Machine-learning estimates, not calculations

Calculations on the Os(0001)/TaSi2(11−21) (C40 type) interface with surrogate r2SCAN+rVV10 (remark: this method has passed no lab check, and failed one on pairs that react) yield a separation work of 5.09 J/m².

Calculations on I-42d ZnSnP2(101) on I41/a SrMoO4(101) with surrogate r2SCAN+rVV10 yield an ideal work of separation (W_sep) of 0.53 J/m².